Crystal & Method & Remark & Result \\
\hline
InPSb (Sb fraction 0.125)/InGaAs (In fraction 0.875) heterostructure, pseudomorphic on InAs(001) & ML-HSE06 with spin–orbit coupling & this method failed a lab check & CBO (In$_{0.875}$Ga$_{0.125}$As − InP$_{0.875}$Sb$_{0.125}$) -0.4 eV \\
SiGe (Ge fraction 0.6875)/SiGe (Ge fraction 0.125) heterostructure, pseudomorphic on Si(001) & ML-HSE06 with spin–orbit coupling & this method failed a lab check & CBO (Si$_{0.875}$Ge$_{0.125}$ − Si$_{0.3125}$Ge$_{0.6875}$) -0.2 eV \\
MgSeTe (Te fraction 0.125)/Al$_{0.5}$Ga$_{0.5}$As$_{0.75}$Sb$_{0.25}$ heterostructure, pseudomorphic on GaAs(001) & ML-HSE06 with spin–orbit coupling & this method failed a lab check & CBO (Al$_{0.5}$Ga$_{0.5}$As$_{0.75}$Sb$_{0.25}$ − MgSe$_{0.875}$Te$_{0.125}$) 0.1 eV \\
ZnS0.0625Se0.9375/Al0.6875Ga0.3125As0.125P0.875 on In0.3125Al0.25Ga0.4375As(110) & ML-HSE06 with spin–orbit coupling & this method failed a lab check & CBO (Al$_{0.6875}$Ga$_{0.3125}$As$_{0.125}$P$_{0.875}$ − ZnS$_{0.0625}$Se$_{0.9375}$) 0.1 eV \\
MgSTe (Te fraction 0.75)/MgS$_{0.0625}$Se$_{0.375}$Te$_{0.5625}$ heterostructure, pseudomorphic on MgS$_{0.25}$Te$_{0.75}$(001) & ML-HSE06 with spin–orbit coupling & this method failed a lab check & CBO (MgS$_{0.0625}$Se$_{0.375}$Te$_{0.5625}$ − MgS$_{0.25}$Te$_{0.75}$) -0.1 eV \\
InPSb (Sb fraction 0.4375)/AlAsSb (Sb fraction 0.6875) heterostructure, pseudomorphic on Si$_{0.53125}$Ge$_{0.46875}$(001) & ML-HSE06 with spin–orbit coupling & this method failed a lab check & CBO (AlAs$_{0.3125}$Sb$_{0.6875}$ − InP$_{0.5625}$Sb$_{0.4375}$) 0.2 eV \\
In0.375Al0.25Ga0.375N/In0.25Ga0.75N on GaN(0001) & ML-HSE06 with spin–orbit coupling & this method failed a lab check & CBO (In$_{0.25}$Ga$_{0.75}$N − In$_{0.375}$Al$_{0.25}$Ga$_{0.375}$N) 0.0 eV \\
In0.3125Ga0.6875As0.5625P0.4375/MgSe0.25Te0.75 on GaSb(001) & ML-HSE06 with spin–orbit coupling & this method failed a lab check & CBO (MgSe$_{0.25}$Te$_{0.75}$ − In$_{0.3125}$Ga$_{0.6875}$As$_{0.5625}$P$_{0.4375}$) 1.4 eV \\
CdMgSe (Cd fraction 0.75)/AlGaSb (Al fraction 0.9375) heterostructure, pseudomorphic on ZnTe(110) & ML-HSE06 with spin–orbit coupling & this method failed a lab check & CBO (Al$_{0.9375}$Ga$_{0.0625}$Sb − Cd$_{0.75}$Mg$_{0.25}$Se) 1.0 eV \\
Hg0.3125Mg0.6875S0.5625Te0.4375/Hg0.3125Zn0.6875Se0.375Te0.625 on Zn0.75Cd0.25Te(001) & ML-HSE06 with spin–orbit coupling & this method failed a lab check & CBO (Hg$_{0.3125}$Zn$_{0.6875}$Se$_{0.375}$Te$_{0.625}$ − Hg$_{0.3125}$Mg$_{0.6875}$S$_{0.5625}$Te$_{0.4375}$) -0.1 eV \\
In$_{0.8125}$Ga$_{0.1875}$As$_{0.6875}$P$_{0.3125}$/InGaAs (In fraction 0.875) heterostructure, pseudomorphic on In$_{0.9375}$Ga$_{0.0625}$P(110) & ML-HSE06 with spin–orbit coupling & this method failed a lab check & CBO (In$_{0.875}$Ga$_{0.125}$As − In$_{0.8125}$Ga$_{0.1875}$As$_{0.6875}$P$_{0.3125}$) -0.1 eV \\
AlAs/In$_{0.1875}$Al$_{0.8125}$As$_{0.5}$Sb$_{0.5}$ heterostructure, pseudomorphic on Zn$_{0.6875}$Cd$_{0.3125}$S(001) & ML-HSE06 with spin–orbit coupling & this method failed a lab check & CBO (In$_{0.1875}$Al$_{0.8125}$As$_{0.5}$Sb$_{0.5}$ − AlAs) -0.1 eV \\
In0.875Al0.125P/GaAs on InP(001) & ML-HSE06 with spin–orbit coupling & this method failed a lab check & CBO (GaAs − In$_{0.875}$Al$_{0.125}$P) -0.3 eV \\
SiGe (Ge fraction 0.34375)/In$_{0.3125}$Ga$_{0.6875}$As$_{0.3125}$P$_{0.6875}$ heterostructure, pseudomorphic on Si$_{0.75}$Ge$_{0.25}$(001) & ML-HSE06 with spin–orbit coupling & this method failed a lab check & CBO (In$_{0.3125}$Ga$_{0.6875}$As$_{0.3125}$P$_{0.6875}$ − Si$_{0.65625}$Ge$_{0.34375}$) 0.3 eV \\
InGaAs (In fraction 0.8125)/In$_{0.625}$Ga$_{0.375}$As$_{0.5}$P$_{0.5}$ heterostructure, pseudomorphic on GaSb(001) & ML-HSE06 with spin–orbit coupling & this method failed a lab check & CBO (In$_{0.625}$Ga$_{0.375}$As$_{0.5}$P$_{0.5}$ − In$_{0.8125}$Ga$_{0.1875}$As) 0.3 eV \\
GaP/InAlSb (In fraction 0.4375) heterostructure, pseudomorphic on In$_{0.875}$Al$_{0.125}$As(001) & ML-HSE06 with spin–orbit coupling & this method failed a lab check & CBO (In$_{0.4375}$Al$_{0.5625}$Sb − GaP) 0.9 eV \\
Zn$_{0.6875}$Cd$_{0.3125}$S$_{0.125}$Se$_{0.875}$/CdSe heterostructure, pseudomorphic on Zn$_{0.8125}$Cd$_{0.1875}$Se$_{0.5625}$Te$_{0.4375}$(001) & ML-HSE06 with spin–orbit coupling & this method failed a lab check & CBO (CdSe − Zn$_{0.6875}$Cd$_{0.3125}$S$_{0.125}$Se$_{0.875}$) -0.5 eV \\
InGaP (In fraction 0.5)/ZnMgSe (Zn fraction 0.6875) heterostructure, pseudomorphic on ZnSe(110) & ML-HSE06 with spin–orbit coupling & this method failed a lab check & CBO (Zn$_{0.6875}$Mg$_{0.3125}$Se − In$_{0.5}$Ga$_{0.5}$P) 0.0 eV \\
InAlAs (In fraction 0.8125)/In$_{0.875}$Al$_{0.125}$As$_{0.0625}$P$_{0.9375}$ heterostructure, pseudomorphic on InAs(001) & ML-HSE06 with spin–orbit coupling & this method failed a lab check & CBO (In$_{0.875}$Al$_{0.125}$As$_{0.0625}$P$_{0.9375}$ − In$_{0.8125}$Al$_{0.1875}$As) 0.3 eV \\
Al$_{0.0625}$Ga$_{0.9375}$As$_{0.5}$P$_{0.5}$/AlAsP (P fraction 0.1875) heterostructure, pseudomorphic on GaP(001) & ML-HSE06 with spin–orbit coupling & this method failed a lab check & CBO (AlAs$_{0.8125}$P$_{0.1875}$ − Al$_{0.0625}$Ga$_{0.9375}$As$_{0.5}$P$_{0.5}$) -0.5 eV \\
Cu$_{0.46875}$Ge$_{0.53125}$/SiSn (Sn fraction 0.03125) heterostructure, pseudomorphic on GaP(001) & ML-HSE06 with spin–orbit coupling & this method failed a lab check & CBO (Si$_{0.96875}$Sn$_{0.03125}$ − Cu$_{0.46875}$Ge$_{0.53125}$) -0.4 eV \\
InGaAs (In fraction 0.0625)/ZnSSe (Se fraction 0.25) heterostructure, pseudomorphic on InP(001) & ML-HSE06 with spin–orbit coupling & this method failed a lab check & CBO (ZnS$_{0.75}$Se$_{0.25}$ − In$_{0.0625}$Ga$_{0.9375}$As) 0.4 eV \\
ZnCdS (Zn fraction 0.5)/SiGe (Ge fraction 0.9375) heterostructure, pseudomorphic on Si(001) & ML-HSE06 with spin–orbit coupling & this method failed a lab check & CBO (Si$_{0.0625}$Ge$_{0.9375}$ − Zn$_{0.5}$Cd$_{0.5}$S) 0.3 eV \\
In0.8125Ga0.1875P/In0.9375Al0.0625As0.875P0.125 on InP(001) & ML-HSE06 with spin–orbit coupling & this method failed a lab check & CBO (In$_{0.9375}$Al$_{0.0625}$As$_{0.875}$P$_{0.125}$ − In$_{0.8125}$Ga$_{0.1875}$P) -0.4 eV \\
GaAsSb (Sb fraction 0.1875)/InAlAs (In fraction 0.0625) heterostructure, pseudomorphic on GaAs(001) & ML-HSE06 with spin–orbit coupling & this method failed a lab check & CBO (In$_{0.0625}$Al$_{0.9375}$As − GaAs$_{0.8125}$Sb$_{0.1875}$) 0.1 eV \\
In0.6875Al0.3125As/In0.25Al0.75As on GaSb(001) & ML-HSE06 with spin–orbit coupling & this method failed a lab check & CBO (In$_{0.25}$Al$_{0.75}$As − In$_{0.6875}$Al$_{0.3125}$As) 0.5 eV \\
Hg$_{0.1875}$Mg$_{0.8125}$S$_{0.4375}$Se$_{0.1875}$Te$_{0.375}$/MgSe heterostructure, pseudomorphic on ZnTe(110) & ML-HSE06 with spin–orbit coupling & this method failed a lab check & CBO (MgSe − Hg$_{0.1875}$Mg$_{0.8125}$S$_{0.4375}$Se$_{0.1875}$Te$_{0.375}$) 0.5 eV \\
InAlAs (In fraction 0.125)/InGaAs (In fraction 0.0625) heterostructure, pseudomorphic on GaAs(001) & ML-HSE06 with spin–orbit coupling & this method failed a lab check & CBO (In$_{0.0625}$Ga$_{0.9375}$As − In$_{0.125}$Al$_{0.875}$As) -0.2 eV \\
GaAs/Si$_{0.3125}$Ge$_{0.5625}$Sn$_{0.125}$ heterostructure, pseudomorphic on GaAs(001) & ML-HSE06 with spin–orbit coupling & this method failed a lab check & CBO (Si$_{0.3125}$Ge$_{0.5625}$Sn$_{0.125}$ − GaAs) 0.0 eV \\
Zn$_{0.5}$Mg$_{0.5}$S$_{0.625}$Se$_{0.375}$/Al$_{0.5625}$Ga$_{0.4375}$As$_{0.9375}$P$_{0.0625}$ heterostructure, pseudomorphic on GaAs$_{0.6875}$P$_{0.3125}$(001) & ML-HSE06 with spin–orbit coupling & this method failed a lab check & CBO (Al$_{0.5625}$Ga$_{0.4375}$As$_{0.9375}$P$_{0.0625}$ − Zn$_{0.5}$Mg$_{0.5}$S$_{0.625}$Se$_{0.375}$) 0.1 eV \\
In0.375Al0.5Ga0.125N/Mg0.1875Zn0.8125O on Al0.1875Ga0.8125N(10−10) & ML-HSE06 with spin–orbit coupling & this method failed a lab check & CBO (Mg$_{0.1875}$Zn$_{0.8125}$O − In$_{0.375}$Al$_{0.5}$Ga$_{0.125}$N) 0.4 eV \\
SiGe (Ge fraction 0.40625)/Si$_{0.15625}$Ge$_{0.78125}$Sn$_{0.0625}$ heterostructure, pseudomorphic on Si(001) & ML-HSE06 with spin–orbit coupling & this method failed a lab check & CBO (Si$_{0.15625}$Ge$_{0.78125}$Sn$_{0.0625}$ − Si$_{0.59375}$Ge$_{0.40625}$) 0.1 eV \\